Surrogate-model predictions for materials that may not exist.

We ran ML-DFT (r2SCAN) on an IrSi/ZnSe (110) Schottky junction and found that its interface energy per unit area is 1.71 J/m2.
We ran ML-DFT (r2SCAN) on Mn<sub>23</sub>C<sub>6</sub> in No. 225 and found that its predicted electronic band gap is 0.00 eV.
When a neutral Te vacancy in SrLa3Y2Te6 in C2/m (Te-rich) is calculated with ML-r2SCAN+rVV10, the formation enthalpy is 4.28 eV.
We ran ML-r2SCAN+rVV10 on the SrPd<sub>5</sub> (10-10)/Ni<sub>2</sub>Si (100) interface, lattice match 3 (remark: this method failed a lab check) and found that its ideal work of separation (W<sub>sep</sub>) is 3.72 J/m2.
When the (111) face of lanthanum scandium oxide (LaScO<sub>3</sub>) in No. 73 is calculated with ML-DFT (r2SCAN), the ionization energy is 5.44 eV.
We ran ML-DFT (r2SCAN) on the (110) surface of TaCo15Al4 in P4/m and found that its workfunction is 4.40 eV.
When R-3m YOF(0001) on P42/mnm CoF2(101) is calculated with ML-r2SCAN+rVV10 with HSE06 band edges, the VBO (film − the substrate) is -0.41 eV.
When RbGa<sub>2</sub>F<sub>6</sub> in No. 227 is calculated with ML-DFT (r2SCAN), the predicted electronic band gap is 0.00 eV.
We ran ML-DFT (r2SCAN) on a-B<sub>12</sub>Fe<sub>81</sub>Zr<sub>7</sub> (remark: a learned potential made the glass; the modulus is about 15% above a fully relaxed glass's) and found that its tensile modulus is 145 GPa.
We ran ML-HSE06 with spin–orbit coupling on the MgS–GaP<sub>0.375</sub>As<sub>0.625</sub> heterointerface, strained to In<sub>0.875</sub>Ga<sub>0.125</sub>P (110) (remark: this method failed a lab check) and found that its VBO (first layer − the second layer) is -2.30 eV.
We ran ML-BEEF-vdW, on RPBE's structures on the (401) face of CaYFe<sub>2</sub>Ni<sub>4</sub>As<sub>4</sub> in No. 8 and found that its E<sub>ads</sub>(H) from BEEF-vdW is -0.53 eV.
We ran ML-r2SCAN+rVV10 with HSE06 band edges on LiF (100) deposited on ZrCoBi (110) and found that its VBO (film − the substrate) is -6.32 eV.
We ran ML-r2SCAN+D3 on non-crystalline As<sub>24</sub>Ge<sub>10</sub>Se<sub>58</sub>Te<sub>8</sub> (remark: a learned potential made the glass) and found that its predicted gap without tail states is 1.65 eV.
When the (116) face of ordered BeGe<sub>0.5</sub>Si<sub>0.5</sub>As<sub>2</sub> in No. 82 is calculated with ML-DFT (r2SCAN), the surface energy is 1.05 J/m2.
We ran ML-r2SCAN+rVV10 on the Ag (110)/LaOF (101) interface (remark: this method failed a lab check) and found that its ideal work of separation (W<sub>sep</sub>) is 0.70 J/m2.
When the (110) surface of CaLa3LuUO10 in P21 is calculated with ML-DFT (r2SCAN), the ionization energy is 4.95 eV.
When a single Hf ↔ Ru site swap in RuHf<sub>6</sub> in No. 63 (charge: 0) is calculated with ML-DFT (r2SCAN), the antisite pair formation energy (nearby sites) is 1.80 eV.
When Zr2CSb in P63/mmc is calculated with ML-DFT-PBEsol, the intrinsic resistivity at 300 K is 22.5 micro-ohm cm.
We ran ML-DFT (r2SCAN) on the (010) face of BaLuCuSe<sub>3</sub> in No. 62 and found that its surface energy is 0.64 J/m2.
When the (110) face of ZnCuAg<sub>3</sub>IrF<sub>10</sub> in No. 1 is calculated with ML-r2SCAN+rVV10, the surface energy is 0.58 J/m2.
We ran ML-hybrid DFT (HSE06) on V2MgAg2Cl12 in P2 and found that its predicted electronic band gap is 1.50 eV.
When nickel(II) perchlorate (Ni(ClO<sub>4</sub>)<sub>2</sub>) in No. 14 is calculated with ML-DFT (r2SCAN) (remark: without LO-TO splitting), the highest phonon wavenumber at q = 0 (without LO–TO splitting) is 1291 1/cm.
When a Zr<sub>3</sub>Ru gate on a-Al<sub>2</sub>O<sub>3</sub> is calculated with ML-DFT (r2SCAN) (remark: a learned potential made the glass), the rigid work of separation is 3.35 J/m2.
When the GaSb–In<sub>0.5</sub>Al<sub>0.3125</sub>Ga<sub>0.1875</sub>As heterointerface, strained to GaSb (001) is calculated with ML-HSE06 with spin–orbit coupling (remark: this method failed a lab check), the VBO (first layer − the second layer) is 0.57 eV.